ML-r2SCAN+rVV10 predicts that amorphous Al$_{0.51}$Ta$_{0.43}$Zr$_{0.06}$O$_{1.96}$ (remark: a learned potential made the glass) has a modulus of elasticity in tension of 117 GPa.
ML-DFT-r2SCAN predicts that the a-SiO$_{2}$/a-HfO$_{2}$ interface with C–Ti oxide interlayer (cation ratio 50:50) (remark: a learned potential made the glass; this method failed a lab check; the HfO2 is largely crystalline) has a V$_{th}$ shift of -0.274 V.
ML-r2SCAN with HSE06 band edges gives Ta$_{i}$ in Ni3 S8 Ta2 [Pbam] (at the chemical potential limit most favorable to the defect) (remark: further charges may be stable) an E$_{form}$ (E$_{F}$ at midgap) of 2.20 eV.
ML-r2SCAN+rVV10 predicts that As$_{2}$Te$_{3}$(001) on TiRe(110) (remark: this method failed a lab check) has a work of separation of 2.75 J/m2.
ML-r2SCAN with HSE06's shift predicts that amorphous Y$_{0.58}$Hf$_{0.42}$O$_{1.71}$ (remark: a learned potential made the glass; this method failed a lab check) has an estimated Tauc bandgap E$_{g}$ of 5.47 eV.
ML-DFT-r2SCAN gives Rh1 Ti3 Zn2 [P4mm] an unscreened plasma frequency of 2.61 eV.
ML-DFT-r2SCAN gives a Ba3 Ca1 Ga3 K1 N6(10$\bar{1}$1) slab [R$\bar{3}$m] a surface formation energy of 0.69 J/m2.
an ML model of a learned potential predicts that amorphous silicon scandium magnesium oxynitride (Sc/(Si+Sc+Mg) = 0.26, Mg/(Si+Sc+Mg) = 0.12, N/(N+O) = 0.36) has a ρ$_{mass}$ of 2.98 g cm⁻³.
ML-r2SCAN+rVV10 gives V$_{Bi}^{0}$ in Bi2 Ge1 S4 [R$\bar{3}$m] (μ_Bi at the Bi-rich limit) an energy of formation of 2.46 eV.
ML-r2SCAN with HSE06's shift gives amorphous La$_{0.67}$Ta$_{0.2}$Si$_{0.13}$O$_{1.765}$ (remark: a learned potential made the glass; this method failed a lab check) an estimated Tauc bandgap E$_{g}$ of 5.23 eV.
ML-r2SCAN+rVV10 predicts that amorphous Zn$_{0.59}$Mg$_{0.27}$Zr$_{0.14}$O$_{1.14}$ (remark: a learned potential made the glass) has an energy of formation of -2.27 eV/atom.
ML-DFT-r2SCAN predicts that an Ag3 Ga3 Sc2 Y1 Zr3(111) slab [F$\bar{4}$3m] has an E$_{vac}$ − E$_{F}$ of 3.33 eV.